(10-14) Be$_{2}$NH surface in R-3m, rhombohedral by ML-DFT (r2SCAN) => ionisation energy 5.32 eV
(10-10) Mg$_{3}$Ga$_{3}$Ge$_{2}$SbO$_{14}$ surface in P321, trigonal by ML-DFT (r2SCAN) => ionisation energy 7.35 eV
(20-3) La$_{7}$Nb$_{3}$W$_{4}$O$_{30}$ surface in P-1, triclinic by ML-DFT (r2SCAN) => ionisation energy 6.92 eV
(116) MgCd$_{2}$TeSe$_{2}$ surface in I-4m2, tetragonal by ML-r2SCAN+rVV10 => ionisation energy 5.91 eV
(001) C$_{3}$H$_{10}$NO$_{3}$P surface in P-1, triclinic by ML-r2SCAN+rVV10 => ionisation energy 6.21 eV
(101) ordered Mg$_{0.4}$Zn$_{0.4}$Cd$_{0.2}$Te$_{0.6}$Se$_{0.4}$ surface in C2, monoclinic by ML-r2SCAN+rVV10 => ionisation energy 5.87 eV
AgBSe2 in I-42d, (211) surface by ML-DFT (r2SCAN) => ionisation energy 5.50 eV
(001) Nb$_{3}$F$_{7}$ surface in I4/mmm, tetragonal by ML-r2SCAN+rVV10 => ionisation energy 4.39 eV
Gd2O3 in Pnma, (114) surface by ML-r2SCAN+rVV10 => ionisation energy 5.78 eV
(100) BaNiTa$_{4}$O$_{12}$ surface in Cmmm, orthorhombic by ML-DFT (r2SCAN) => ionisation energy 6.51 eV
(001) tetragonal Rb$_{2}$KInF$_{6}$ surface by ML-DFT (r2SCAN) => ionisation energy 6.99 eV
(001)-oriented Cu2NaRbH2I2 surface in P2_12_12_1 by ML-DFT (r2SCAN) => ionisation energy 4.28 eV
MgSi(BO3)2 in R-3, (2-1-16) surface by ML-DFT (r2SCAN) => ionisation energy 7.61 eV
(110) Ca$_{2}$MnWN$_{4}$ surface in Pmn2$_{1}$, orthorhombic by ML-DFT (r2SCAN) => ionisation energy 2.51 eV
(01-14) Ca$_{3}$ZrSn$_{2}$N$_{6}$ surface in P-3m1, trigonal by ML-r2SCAN+rVV10 => ionisation energy 3.87 eV
(101) lithium molybdate surface in C2/c, monoclinic by ML-DFT (r2SCAN) => ionisation energy 7.27 eV
(10-1) ordered K$_{3}$GaTe$_{2.625}$S$_{0.375}$ surface in P-1, triclinic by ML-r2SCAN+rVV10 => ionisation energy 3.91 eV
(021) Au$_{2}$Ta$_{4}$O$_{11}$ surface in Cc, monoclinic by ML-DFT (r2SCAN) => ionisation energy 6.48 eV
(100) zinc diarsenide surface in Pna2$_{1}$, orthorhombic by ML-DFT (r2SCAN) => ionisation energy 4.90 eV
Ac4AsP3 in Pm-3m, (221) surface by ML-r2SCAN+rVV10 => ionisation energy 3.53 eV
(010) SrAgP surface in Cm, monoclinic by ML-r2SCAN+rVV10 => ionisation energy 3.56 eV
Na3TaO4 in P2/c, (001) surface by ML-r2SCAN+rVV10 => ionisation energy 5.03 eV
BeCN2 in P21/c, (10-1) surface by ML-DFT (r2SCAN) => ionisation energy 5.94 eV
(100) Tl$_{2}$Ti$_{5}$O$_{11}$ surface in C2/m, monoclinic by ML-r2SCAN+U+rVV10 => ionisation energy 6.25 eV